cubic Laves phase NdPt$_{2}$(111) covered by D022 NbGa$_{3}$(112); ML-r2SCAN+rVV10 (remark: this method failed a lab check); work of separation: 3.1 J/m²
perovskite lanthanum rhodate (100) covered by rhombohedral Bi$_{2}$Te$_{2}$Se(0001); ML-r2SCAN+rVV10 (remark: this method failed a lab check); work of separation: 0.6 J/m²